Surrogate-model predictions

With surrogate r²SCAN+rVV10, we obtain for F-43m GaN(111)A with a P3121 IrGe4(0001) overlayer (remark: this method failed a lab check: work of separation) an ideal work of separation of 2.9 J m⁻².